Estimated by a model fitted to DFT

formula, functional, remark, interface separation energy [J/m^2]
film of Ta2N(11-2-1) [P-31m] on TiH2(101) [I4/mmm], surrogate r²SCAN+rVV10, -, 3.3
film of TiAlN2(001) [P4/mmm] [rock salt (100)] on YPt2(100) [Fd-3m], surrogate r²SCAN+rVV10, -, 2.4
film of Ta2N(0001) [P-31m] on CoSi(111) [P2_13], surrogate r²SCAN+rVV10, -, 5.3
film of LaPd3(100) [Pm-3m] on Ta(110) [Im-3m], surrogate r²SCAN+rVV10, -, 4.7
film of Ti8C5(01-12) [R-3m] on TiNiSn(110) [F-43m], surrogate r²SCAN+rVV10, this method failed a lab check: work of separation, 3.4
film of Co2MnGa(110) [Fm-3m] on CoGe2(111) [Cmce], surrogate r²SCAN+rVV10, -, 3.1
film of CaO(100) [Fm-3m] on AlGa3N4(010) [Cm] [wurtzite (11-20)], surrogate r²SCAN+rVV10, -, 0.9
film of PtGe2(101) [Pnnm] on TbMg(111) [Pm-3m], surrogate r²SCAN+rVV10, -, 2.8
film of BaAg5(0001) [P6/mmm] on Ti3Al(0001) [P6_3/mmc], surrogate r²SCAN+rVV10, -, 2.9
film of YGa2(0001) [P6/mmm] on MoO2(010) [P2_1/c], surrogate r²SCAN+rVV10, -, 3
Pm-3m TmIn3(100) on I222 Ag2BaSnS4(001), surrogate r²SCAN+rVV10, this method failed a lab check: work of separation, 1.2
film of FePt(101) [P4/mmm] on Be(0001) [P6_3/mmc], surrogate r²SCAN+rVV10, -, 4.1
Fm-3m HoS(100) on P6/mmm NbAu2(10-11), surrogate r²SCAN+rVV10, -, 2
Fd-3m YNi2(100) on P21 HfZrO4(001) [ferroelectric hafnia (100)], surrogate r²SCAN+rVV10, this method failed a lab check: work of separation, 2.5
film of Hf5Si3(0001) [P6_3/mcm] on AuSn(0001) [P6_3/mmc], surrogate r²SCAN+rVV10, -, 3.7
film of CuAlSe2(110) [I-42d] on PbTi3O7(001) [P2_1/m], surrogate r²SCAN+rVV10, -, 0.9
Im-3m Fe(111) on Pm-3m VRh3(111), surrogate r²SCAN+rVV10, -, 4.3
film of NiTiO3(0001) [R-3] on BaF2(111) [Fm-3m], surrogate r²SCAN+rVV10, -, 0.9
film of TiGe2(111) [Fddd] on ThOS(001) [P4/nmm], surrogate r²SCAN+rVV10, this method failed a lab check: work of separation, 0.4
P-3m1 ZrTe2(0001) on P-3m1 SrMg2As2(0001), surrogate r²SCAN+rVV10, this method failed a lab check: work of separation, 0.5
film of PdCoO2(01-15) [R-3m] on CaS(100) [Fm-3m], surrogate r²SCAN+rVV10, this method failed a lab check: work of separation, 1.1
film of Y2C(10-14) [R-3m] on TbMg(100) [Pm-3m], surrogate r²SCAN+rVV10, -, 2.1
film of Ca3GeO(110) [Imma] on AgScSe2(0001) [P-3m1], surrogate r²SCAN+rVV10, -, 2
film of YB12(110) [Fm-3m] on Cs2PtCl6(110) [Fm-3m], surrogate r²SCAN+rVV10, this method failed a lab check: work of separation, 1.3